The (010) facet of K3NaMg2Si2O8 (space group Pc, No. 7) (from the bulk band edges) was studied in ML-HSE06, where its electron affinity χ equals -0.13 eV.